ML-r²SCAN+U predicts that orthorhombic Ni4(VO4)3 in F222 has a plasma energy ħω_p of 0.64 eV.
ML-r²SCAN+rVV10 predicts that Sn2Sb3 in R-3m has a plasma energy ħω_p of 6.63 eV.
ML-r2SCAN gives orthorhombic CrAg2Co3 in Cmmm a plasma energy ħω_p of 3.87 eV.
ML-r2SCAN predicts that tetragonal Zn9MgHf2 in P4/mmm has a plasma energy ħω_p of 5.39 eV.
ML-r2SCAN gives tetragonal Ca4Ir in I4_1/amd a plasma energy ħω_p of 2.80 eV.
ML-r²SCAN+rVV10 predicts that LiSn2Te3 in P4/mmm has a plasma energy ħω_p of 3.72 eV.
ML-r2SCAN predicts that tetragonal Zn6CuAu2 in I422 has a plasma energy ħω_p of 7.15 eV.
ML-r2SCAN gives rhombohedral Ti4Fe6CoNi in R3m a plasma energy ħω_p of 2.66 eV.
ML-r2SCAN gives trigonal La5Y3MgIn in P31m a plasma energy ħω_p of 2.00 eV.
ML-r2SCAN gives tetragonal Sc3GaAl2 in P4/mmm a plasma energy ħω_p of 3.41 eV.
ML-r2SCAN predicts that tetragonal Nb2AuRu5Al2 in P4/mbm has a plasma energy ħω_p of 3.11 eV.
ML-r2SCAN gives tetragonal Ca2Au3MgGe4 in P-4m2 a plasma energy ħω_p of 4.58 eV.
ML-r2SCAN gives Ir3LuAs8 in P2/m a plasma energy ħω_p of 1.97 eV.
ML-r2SCAN predicts that tetragonal Al4InNi15IrRu in P4mm has a plasma energy ħω_p of 3.01 eV.
ML-r2SCAN predicts that Hf2SnP in R3m has a plasma energy ħω_p of 4.54 eV.
ML-r2SCAN predicts that Zr4CuSi in I422 has a plasma energy ħω_p of 2.91 eV.